# Values estimated by a neural network for materials that may not exist (not calculations)

Calculations on GaP(110) [F-43m] on a SrHCl(001) [P4/nmm] substrate with ML-r2SCAN+rVV10 (remark: this method failed a lab check) yield an ideal work of separation (W_sep) of 0.21 J/m^2.

Calculations on Fm-3m Ca(111) on R-3c Al2O3(0001) with ML-r2SCAN+rVV10 (remark: this method failed a lab check) yield an ideal work of separation (W_sep) of 1.89 J/m^2.

Calculations on RbHgF3(100) [Pm-3m] on a CuAl2(110) [I4/mcm] substrate with ML-r2SCAN+rVV10 (remark: this method failed a lab check) yield an ideal work of separation (W_sep) of 3.38 J/m^2.

With ML-r2SCAN+rVV10, we obtain for Cu(111) [Fm-3m] on a ZnSnF6(01-12) [R-3] substrate (remark: this method failed a lab check) an ideal work of separation (W_sep) of 0.39 J/m^2.

With ML-r2SCAN+rVV10, we obtain for R-3c InF3(01-12) on P21/c La2Si2O7(001) (remark: this method failed a lab check) an ideal work of separation (W_sep) of 1.42 J/m^2.

With ML-r2SCAN+rVV10, we obtain for F-43m InSb(111)A on P-3m1 La2O3(0001), fit 2 (remark: this method failed a lab check) an ideal work of separation (W_sep) of 0.62 J/m^2.

Calculations on P63/mmc Ti2AlN(0001) on C2/m MgV2O6(001) with ML-r2SCAN+rVV10 (remark: this method failed a lab check) yield an ideal work of separation (W_sep) of 3.54 J/m^2.

With ML-r2SCAN+rVV10, we obtain for P6/mmm NdGa2(10-12) on Fm-3m Cs2TeCl6(111) (remark: this method failed a lab check) an ideal work of separation (W_sep) of 1.28 J/m^2.